ML-r2SCAN meta-GGA predicts that Y8SnGe5 (space group I-4) has a D(E$_F$) of 0.0462 per eV per atom. ML-r2SCAN meta-GGA gives monoclinic V$_2$CoB$_2$ (space group P2$_1$/m, no. 11) a D(E$_F$) of 0.529 per eV per atom. ML-r2SCAN meta-GGA predicts that SrZr3P4 (space group R-3m) has a D(E$_F$) of 0.326 per eV per atom. ML-r2SCAN meta-GGA predicts that ScZrRuZn (space group P4mm) has a D(E$_F$) of 0.568 per eV per atom.